Machine-learning estimates, not calculations

Formula & Theory & Remark & Work of separation [J/m²] \\
\hline
fcc Rh(111) with a pyrochlore Bi$_2$Ru$_2$O$_7$(111) overlayer & surrogate r2SCAN+rVV10 & - & 2.38 \\
orthorhombic InVO$_4$(010) with a hexagonal Pt$_2$Ge(10-10) overlayer & surrogate r2SCAN+rVV10 & this method failed a lab check: work of separation & 1.15 \\
orthorhombic OsP$_2$(101) with a tetragonal BiOF(001) overlayer & surrogate r2SCAN+rVV10 & - & 0.63 \\
SnSe(100) (Pnma) with a hexagonal La(0001) overlayer & surrogate r2SCAN+rVV10 & this method failed a lab check: work of separation & 1.62 \\
Ca(111) on a TaC(001) substrate & surrogate r2SCAN+rVV10 & this method has passed no lab check, and failed one on pairs that react & 1.88 \\
cubic BaF$_2$(110) with a cubic Cu$_3$Au(110) overlayer & surrogate r2SCAN+rVV10 & this method failed a lab check: work of separation & 0.55 \\
hexagonal Mg(0001) with a γ′-Cu$_3$Al(001) overlayer & surrogate r2SCAN+rVV10 & - & 2.1 \\
La(111) on an Y$_2$Si$_2$O$_7$(111) substrate & surrogate r2SCAN+rVV10 & this method failed a lab check: a work of adhesion's change between two substrates & 1.27 \\
α-SeO$_2$(100) with an orthorhombic Li$_2$PdO$_2$(001) overlayer & surrogate r2SCAN+rVV10 & - & 0.63 \\
monoclinic BiSe$_2$(100) with a NaCl-type NdTe(100) overlayer & surrogate r2SCAN+rVV10 & this method failed a lab check: work of separation & 1.18 \\
cubic LaZn(110) with a bcc Nb(110) overlayer & surrogate r2SCAN+rVV10 & - & 2.73 \\
Os(0001) on Al-ended AlB2(0001) (aluminium diboride structure) & surrogate r2SCAN+rVV10 & this method has passed no lab check, and failed one on pairs that react & 4.27 \\
B$_{27}$-TiB(001) with a TiSi$_2$(111) (Fddd) overlayer & surrogate r2SCAN+rVV10 & - & 3.42 \\
orthorhombic Nb$_2$C(011) with an orthorhombic PtGe$_2$(010) overlayer & surrogate r2SCAN+rVV10 & - & 2.84 \\
I4/mcm Mo5Si3(100) on P63/mmc Tb(10-11) & surrogate r2SCAN+rVV10 & - & 3.52 \\
AlB2-type ThNi$_2$(0001) with an orthorhombic V$_3$B$_4$(001) overlayer & surrogate r2SCAN+rVV10 & - & 5.54 \\
orthorhombic BaBr$_2$(101) with a trigonal Nd$_2$O$_2$Se(01-11) overlayer & surrogate r2SCAN+rVV10 & - & 0.55 \\
cubic ScNiSb(110) with a tetragonal SrGa$_4$(112) overlayer & surrogate r2SCAN+rVV10 & this method failed a lab check: work of separation & 1.79 \\
Fm-3m Ca(111) on Fm-3m PaN(100) & surrogate r2SCAN+rVV10 & - & 1.29 \\
cubic Ca(111) with an orthorhombic YGe$_3$(010) overlayer & surrogate r2SCAN+rVV10 & - & 2.22 \\
CsCl-type TbZn(100) with a tetragonal InBi(102) overlayer & surrogate r2SCAN+rVV10 & - & 2.01 \\
Pm-3m LuMg(110) on I4/mmm In(101) & surrogate r2SCAN+rVV10 & - & 2.07 \\
α-V$_3$S(101) with a hexagonal Ti$_2$AlC(0001) overlayer & surrogate r2SCAN+rVV10 & - & 3.84 \\
cubic CsH(100) with a CaCu5-type YCo$_5$(11-21) overlayer & surrogate r2SCAN+rVV10 & this method failed a lab check: work of separation & 1.1 \\